Machine-learning estimates, not calculations

Compound, Functional, Remark, Ideal work of separation [J m-2]
Cu2GeS3 (010) (Cc) with a ZrO2 (110) (Pca2_1) overlayer, estimated r²SCAN+rVV10, -, 1.3
Fm-3m NaCl(100) on Pm-3m TlBr(100), estimated r²SCAN+rVV10, -, 0.17
HoHg (100) (Pm-3m) with a Sn (110) (I4_1/amd) overlayer, estimated r²SCAN+rVV10, -, 2.42
Ag (001) in contact with CaF2 (110), estimated r²SCAN+rVV10, this method failed a lab check: a work of adhesion's change between two substrates, 0.52